Learned estimates of DFT results for known or invented materials (not simulated directly)

formula  symmetry  theory  remark  result
tetragonal BiOBr(001) covered by cubic Li2S(110), coincidence cell 2  -  ML-r2SCAN+rVV10  this method failed a lab check  work of separation (WoS) 0.23 J m⁻²
Na2LiAg3Cl6  C2/m, monoclinic  ML-r2SCAN+rVV10  without LO-TO splitting  maximum zone-center phonon frequency (no LO-TO splitting) 262 1/cm